Formula; Space group; Method; Shear modulus G [GPa]
SmGa2CoSi3Ir5; P-1; ML-r²SCAN; 90